Approximate values from a learned model for real and hypothetical materials (not first-principles results).

We ran ML-r2SCAN+rVV10 on rhombohedral BaGeF₆(011̄2)/rhombohedral KPrS₂(101̄4), coincidence cell 2 (remark: this method failed a lab check) and found that its work of separation is 0.45 J/m². We ran ML-r2SCAN+rVV10 on TiSi₂(010) [Cmcm]/rhombohedral NaYS₂(101̄4) (remark: this method failed a lab check) and found that its work of separation is 1.06 J/m². We ran ML-r2SCAN+rVV10 on trigonal CaZn₂P₂(101̄1)/monoclinic Cu₂SiS₃(010) (remark: this method failed a lab check) and found that its work of separation is 0.64 J/m². When orthorhombic Sr₂Nb₂O₇(010)/orthorhombic IrGe(001) is calculated with ML-r2SCAN+rVV10 (remark: this method failed a lab check), the work of separation is 0.89 J/m². We ran ML-r2SCAN+rVV10 on rhombohedral Al₂O₃(011̄2)/cubic ZrC(100) (remark: this method failed a lab check) and found that its work of separation is 1.44 J/m². When fcc Pt(111)/monoclinic V₂O₅(001) is calculated with ML-r2SCAN+rVV10 (remark: this method failed a lab check), the work of separation is 0.70 J/m². We ran ML-r2SCAN+rVV10 on cubic K₂O(111)/cubic Ge(110), coincidence cell 4 (remark: this method failed a lab check) and found that its work of separation is 0.46 J/m². When trigonal La₂O₂Se(0001)/tetragonal YB₄(001) is calculated with ML-r2SCAN+rVV10 (remark: this method failed a lab check), the work of separation is 1.83 J/m². We ran ML-r2SCAN+rVV10 on cubic GaP(110)/rock-salt ErAs(100) (remark: this method failed a lab check) and found that its work of separation is 0.64 J/m². We ran ML-r2SCAN+rVV10 on orthorhombic Ag₂BaSnSe₄(010)/trigonal SiO₂(101̄0) (remark: this method failed a lab check) and found that its work of separation is 1.45 J/m². When Im-3m Fe(110) on Fm-3m AgBr(100) is calculated with ML-r2SCAN+rVV10 (remark: this method failed a lab check), the work of separation is 1.66 J/m². We ran ML-r2SCAN+rVV10 on Fm-3m Cu(111) on R-3m RbLaS2(10-14) (remark: this method failed a lab check) and found that its work of separation is 0.91 J/m². We ran ML-r2SCAN+rVV10 on tetragonal SnO(001)/tetragonal Ga₂AsP(001) [zincblende (100)] (remark: this method failed a lab check) and found that its work of separation is 0.53 J/m². We ran ML-r2SCAN+rVV10 on R-3m BaNiF6(11-20) on P63mc CdSe(11-20) (remark: this method failed a lab check) and found that its work of separation is 0.48 J/m². We ran ML-r2SCAN+rVV10 on hexagonal Zn(0001)/rock-salt LiI(111) (remark: this method failed a lab check) and found that its work of separation is 0.33 J/m². When tetragonal ThOSe(001)/hexagonal MoTe₂(0001) is calculated with ML-r2SCAN+rVV10 (remark: this method failed a lab check), the work of separation is 0.31 J/m². When Im-3m Nb(110) on Pnma CsPbBr3(010) is calculated with ML-r2SCAN+rVV10 (remark: this method failed a lab check), the work of separation is 1.57 J/m². When I4/mmm TaNi2(110) on P63cm GdInO3(10-10) is calculated with ML-r2SCAN+rVV10 (remark: this method failed a lab check), the work of separation is 2.43 J/m². We ran ML-r2SCAN+rVV10 on tetragonal Fe₂B(001)/cubic ScPdSb(110) (remark: this method failed a lab check) and found that its work of separation is 2.82 J/m². When fcc Al(111)/hexagonal LaCu₂(101̄1), coincidence cell 3 is calculated with ML-r2SCAN+rVV10 (remark: this method failed a lab check), the work of separation is 2.28 J/m². When tetragonal Fe₂B(101)/antifluorite Mg₂Si(110) is calculated with ML-r2SCAN+rVV10 (remark: this method failed a lab check), the work of separation is 2.39 J/m². We ran ML-r2SCAN+rVV10 on monoclinic HfTe₃(001)/cubic ZrN(100) (remark: this method failed a lab check) and found that its work of separation is 1.37 J/m². We ran ML-r2SCAN+rVV10 on cubic K₂O(111)/tetragonal BiOBr(001) (remark: this method failed a lab check) and found that its work of separation is 0.31 J/m². We ran ML-r2SCAN+rVV10 on Fm-3m ThO2(110) on Fm-3m Cu(110), fit 3 (remark: this method failed a lab check) and found that its work of separation is 1.56 J/m².